Machine-learning estimates, not calculations

ML-estimated HSE06 run on ordered Hf₀.₅Zr₀.₅O₂ in Pc, #7, (F_O–Mn_Zr) defect complex, modeled as an ordered alloy (remark: shallow levels aren't counted) finished: transition level below conduction band (0/-1) = 3.01 eV
ML-predicted HSE06 run on hafnium(IV) oxide in Pca2₁, #29, (Al_Hf–V_Hf) defect complex (remark: shallow levels aren't counted) finished: transition level below conduction band (-1/-2) = 4.13 eV
ML-HSE06 run on aluminium nitride, (S_N–Crᵢ) defect complex (remark: shallow levels aren't counted) finished: transition level below conduction band (+2/+1) = 2.61 eV
surrogate HSE06 run on anatase titanium(IV) oxide in I4₁/amd, #141, (F_O–Se_O) defect complex (remark: shallow levels aren't counted) finished: transition level below conduction band (+3/+1) = 1.85 eV
ML-estimated HSE06 run on beta-gallium sesquioxide, (Hᵢ–Mnᵢ) defect complex (remark: shallow levels aren't counted) finished: transition level below conduction band (+4/+3) = 3.11 eV
ML-HSE06 run on magnesium monoxide, (C_O–Ti_Mg) defect complex (remark: shallow levels aren't counted) finished: transition level below conduction band (0/-1) = 1.81 eV
estimated HSE06 run on tetragonal strontium titanium trioxide, (B_Ti–Ga_Ti) defect complex (remark: shallow levels aren't counted) finished: transition level below conduction band (+1/0) = 2.88 eV
ML-predicted HSE06 run on cubic yttrium sesquioxide, (Mo_Y–N_O) defect complex (remark: shallow levels aren't counted) finished: transition level below conduction band (+5/+4) = 4.92 eV
estimated HSE06 run on gallium mononitride, (Cl_N–Coᵢ) defect complex (remark: shallow levels aren't counted) finished: transition level below conduction band (+4/+3) = 2.7 eV
ML-HSE06 run on α-quartz silicon(IV) oxide in P3₂21, #154, (Nb_Si–Cᵢ) defect complex (remark: shallow levels aren't counted) finished: transition level below conduction band (0/-1) = 3.34 eV
ML-estimated HSE06 run on c-diindium trioxide, (As_In–Fᵢ) defect complex (remark: shallow levels aren't counted) finished: transition level below conduction band (+1/-1) = 0.02 eV
ML-HSE06 run on HfSiO4 in I41/amd, C on Si's site next to Sb on Hf's site (remark: shallow levels aren't counted) finished: transition level below conduction band (-1/-3) = 1.25 eV
ML-HSE06 run on α-Al2O3 in R-3c, Mo on Al's site next to interstitial Ni (remark: shallow levels aren't counted) finished: transition level below conduction band (+1/0) = 3.7 eV
ML-estimated HSE06 run on zinc monoxide, pair made of Cl on the O site and a vanadium interstitial (remark: shallow levels aren't counted) finished: transition level below conduction band (+4/+3) = 1.69 eV
ML-predicted HSE06 run on InGaZnO4 in P2/m, Si on In's site next to a vacancy of Zn, an ordered alloy (remark: shallow levels aren't counted) finished: transition level below conduction band (+2/-1) = 2.02 eV
surrogate HSE06 run on Si2N2O in Cmc21, Na on Si's site next to O on N's site (remark: shallow levels aren't counted) finished: transition level below conduction band (-1/-2) = 4.46 eV
estimated HSE06 run on aluminium arsenide, (C_Al–Si_Al) defect complex (remark: shallow levels aren't counted) finished: transition level below conduction band (+2/0) = 0.9 eV
ML-predicted HSE06 run on 2H-tungsten(IV) selenide, (Mg_W–V_Se) defect complex (remark: shallow levels aren't counted) finished: transition level below conduction band (0/-1) = 0.74 eV
ML-predicted HSE06 run on A-type lanthanum sesquioxide, (C_La–F_O) defect complex (remark: shallow levels aren't counted) finished: transition level below conduction band (-4/-6) = 0.2 eV
surrogate HSE06 run on elemental silicon, (Feᵢ–Mnᵢ) defect complex (remark: shallow levels aren't counted) finished: transition level below conduction band (+2/+1) = 0.8 eV
estimated HSE06 run on cuprite red copper oxide, (W_Cu–Niᵢ) defect complex (remark: shallow levels aren't counted) finished: transition level below conduction band (+1/0) = 0.68 eV
surrogate HSE06 run on gallium monoarsenide, (As_Ga–Ge_Ga) defect complex (remark: shallow levels aren't counted) finished: transition level below conduction band (+3/+2) = 1.18 eV
ML-HSE06 run on boron nitride in F4̄3m, #216, (Fe_B–Hᵢ) defect complex (remark: shallow levels aren't counted) finished: transition level below conduction band (+1/0) = 3.33 eV